A fitted model's guesses for possibly hypothetical materials (not calculations).

Formula	Symmetry	Case	Theory	Remark	Result
HfGeO$_4$(112) (scheelite structure) with a Pd(001) overlayer	-	-	ML-r²SCAN+rVV10 with HSE06 band edges	-	Schottky barrier to the conduction band 3.28 eV
Ca7Ga3	I4/mmm	(105) surface	ML-r²SCAN+rVV10	-	E$_{vac}$ − E$_F$ 2.95 eV
zinc manganese aluminum selenide (ZnMnAl$_4$Se$_8$)	P2$_1$/m	-	ML-r²SCAN+rVV10	-	estimated band gap 1.97 eV
mercury beryllium selenide (Hg$_4$BeSe$_5$)	I-4	zinc at an interstitial site (Zn$_{\mathrm{i}}$)	an ML model of the study of a defect (r²SCAN+rVV10, against HSE06's band edges)	further charges may be stable	E$_{form}$ (mid-gap Fermi level, growth conditions favoring the defect) 0.56 eV
intermetallic HfZr$_4$Cu(2 1 1) slab	P4/mmm	-	ML-r2SCAN	-	E$_{surf}$ 1.79 J/m^2
In$_{0.125}$Ga$_{0.875}$As$_{0.25}$Sb$_{0.75}$–InAlAs (81.25% In) heterointerface, pseudomorphic on In$_{0.75}$Al$_{0.25}$As(001)	-	-	ML-HSE06 with spin–orbit coupling	this method failed a lab check	valence band offset E$_v$(In$_{0.125}$Ga$_{0.875}$As$_{0.25}$Sb$_{0.75}$) − E$_v$(In$_{0.8125}$Al$_{0.1875}$As) 0.67 eV
calcium indium aluminum sulfide (Ca$_2$InAlS$_5$)	P3	-	ML-r²SCAN+rVV10	-	electron effective mass m* 0.47 m0
intermetallic Mn$_2$WSc	P4/mmm	-	ML-r2SCAN	-	plasma frequency 3.90 eV
InAs–CdSTe (25% Te) heterointerface, pseudomorphic on InP(110)	-	-	ML-HSE06 with spin–orbit coupling	this method failed a lab check	valence band offset E$_v$(InAs) − E$_v$(CdS$_{0.75}$Te$_{0.25}$) 0.82 eV
Ca2HgMoO6	I4/m	-	ML-r²SCANh	-	static ε$_r$ 40.8
RuS2	Pa-3	F on S's site	ML-r²SCAN with HSE06 band edges	further charges may be stable	E(-/0) - E$_{VBM}$ 1.56 eV
copper palladium telluride (Cu$_5$Pd$_3$Te)	P4/nmm	(0 0 1) surface	an ML model of the study of adsorption in HSE06+D4 (starting from r²SCAN's structures)	-	energy of adsorption of CO from the D4-corrected HSE06 hybrid functional -0.46 eV
glassy Te$_{29.2}$Y$_{7.7}$Ca$_{3.6}$O$_{31.5}$N$_{28}$	-	-	ML-r²SCAN+rVV10	a learned potential made the glass	material density 5.12 g/cc
P4/nmm NdSF(001) on P6222 CrSi2(10-10)	-	-	ML-r²SCAN+rVV10 with HSE06 band edges	4f levels left out	valence band offset E$_v$(NdSF) − E$_v$(CrSi$_2$) -1.97 eV
Ca$_{17}$H$_{12}$C$_3$	I4$_1$/a	-	ML-r²SCAN+rVV10	-	elastic shear modulus 21.6 GPa
intermetallic Ti$_2$MnRh(0 0 1) slab	P4/mmm	-	ML-r2SCAN	-	E$_{surf}$ 2.56 J/m^2